These calculated values have been blurred a little, so none is exact

approximate HSE06 predicts that Sn on Hf's site next to Sr on Hf's site in monoclinic HfO2 [P21/c] (remark: the host may rearrange around Sn_Hf–Sr_Hf(0); the host may rearrange around Sr_Hf(0)) has a pairing energy (positive = bound) for Sn_Hf⁰ + Sr_Hf⁰ -> (Sn_Hf-Sr_Hf)⁰ of 0.65 eV. approximate HSE06 gives Ga on Si's site next to Ga on Si's site in α-quartz SiO2 [P3221] (remark: the host may rearrange around Ga_Si–Ga_Si(+1)) a pairing energy (positive = bound) for p-type limit, EF = Ev of 0.93 eV. approximate HSE06 predicts that As on Ge's site next to Sn on Ge's site in diamond-cubic Ge [Fd-3m] has a pairing energy (positive = bound) for As_Ge⁺ + Sn_Ge⁰ -> (As_Ge-Sn_Ge)⁺ of -0.13 eV. approximate HSE06 gives the Al–H complex (Al_Ti–Hᵢ) in rutile TiO₂ (remark: sensitive to the host's soft mode) a charge-state transition level (0/+) referenced to the VBM of 0.31 eV. approximate HSE06 gives the Ca–vacancy complex (Ca_Al–V_O) in alpha-Al₂O₃ [R3̄c] a charge-state transition level (+/2+) referenced to the VBM of 0.12 eV. approximate r²SCAN predicts that Coᵢ migration in bixbyite Sc₂O₃ (+3 charge state) (remark: r2SCAN's barrier changed by -0.30 eV from the smaller supercell to the larger, so it may not be converged in the cell's size; At the highest saddle the closed shell isn't the lowest electronic state; If the spin changes on the way, to 2 unpaired electrons, the barrier in r2SCAN in the smaller cell could be as low as 2.16 eV; If the spin changes on the way, to 4 unpaired electrons, the barrier in r2SCAN could be as low as 2.07 eV; If the spin changes on the way, to 4 unpaired electrons, the barrier in HSE06 could be as low as 1.94 eV) has a 3D migration energy barrier Em of 3.06 eV. approximate HSE06 predicts that Pt on Si's site next to interstitial Li in diamond cubic Si [Fd-3m] has a pairing energy (positive = bound) for Pt_Si⁻ + Liᵢ⁺ + e⁻ -> (Pt_Si-Liᵢ)⁻ of 1.32 eV. approximate HSE06 gives the Ag–vacancy complex (Ag_Zn–V_S) in zinc-blende ZnS [F4̄3m] a pairing energy (positive = bound) for EF = Ev + Eg/2 of 1.22 eV. approximate HSE06 gives the S–Zn complex (S_P–Zn_Ga) in zinc-blende GaP a pairing energy (positive = bound) for EF = Ev + Eg/2 of 0.48 eV. approximate HSE06 gives Te on As's site next to a vacancy of Ga in zinc-blende GaAs [F-43m] (remark: v_Ga can rearrange into a lower defect) a pairing energy (positive = bound) for Te_As⁺ + V_Ga³⁻ -> (Te_As-V_Ga)²⁻ of 1.42 eV. approximate r²SCAN predicts that Feᵢ migration in bulk 2H-WS₂ (neutral, unpaired electrons: 2) has a migration barrier within the (0 0 1) plane of 0.48 eV. approximate HSE06 gives Sb migration by the interstitial mechanism in LiTaO3 [R3c] (rhombohedral, charge +5) a migration barrier within the (0 0 1) plane of 3.67 eV.